Estimates, from a fitted model

# ML-estimated volume per atom [Å³ per atom]; ML-estimated linear expansion coefficient [×10⁻⁶ K⁻¹]; ML-estimated compression modulus [GPa]
Ag0.95Na0.05BiSBr2, 26.9 21.9 33.1
Lu3S6Tb (P21/m), 22.3 10.6 78
AlF3H2O2Sr, 10.49 16.7 60
CBrO, 20.0 31.3 8.6
KLaTeZn, 32.2 19.7 31.7
K2Ru3OF12 (R-3m), 14.25 20.0 36.3
GeMgO, 14.55 13.1 90
CEr2In, 21.2 10.4 85
Cs0.9Rb0.1HgCl3, 31.6 24.9 29.9
CuV11, 13.66 9.3 168
Cr2Ge2H10Te13, 24.2 18.4 17.5
Cl3FeH9N3 (P-1), 11.26 24.1 21.5
LuBiAu, 25.0 12.1 80
AsKO4Zn, 15.78 16.6 39.6